Values estimated by a neural network for real and hypothetical materials (not simulated directly):

FrRb4InGa2Cl12 (R3m, No. 160) was studied in ML-r2SCAN+rVV10 shifted to the HSE06 gap, where its refractive index n_c at 589 nm equals 1.76.
Within ML-r2SCAN+U shifted to the HSE06 gap, LaAuO3 (C2/m, No. 12) is found to have a refractive index at a wavelength of 589 nm of 2.31.
CsSrYTe3 (Cmcm, No. 63) was studied in ML-r2SCAN+rVV10, where its estimated SOC-corrected band gap equals 1.55 eV.
Within ML-r2SCAN+rVV10, the (010) surface of Ag2HgGeSe2S2 (Fmm2) is found to have a direction-averaged surface stress (tensile positive) of 0.32 N/m.